Estimates, from a fitted model

For each compound: ML-estimated elastic constant C12 [GPa]; ML-estimated thermal conductivity [W/(m K)]; ML-estimated polycrystalline bulk modulus [gigapascals]; ML-estimated linear thermal expansion coefficient [10⁻⁶/K]; ML-estimated highest phonon frequency [cm⁻¹]
MoNbTi is 133 28.3 180 7.5 293
CoAu intermetallic is 137 45.1 170 16 213
Dy₃SbO₇ is 102 1.73 160 9 795
Cd0.9Pd0.1O2H2 is 49.9 3.02 49 17 3483
Fe0.34Mn0.66 is 76 14.1 130 15 307
rubidium silver bismuth chloride Rb₂AgBiCl₆ is 20.9 0.433 27 24 276
SiGe₂Mo₅ is 166 12.5 240 8 416
CrCoCu intermetallic is 127 26.7 160 13 292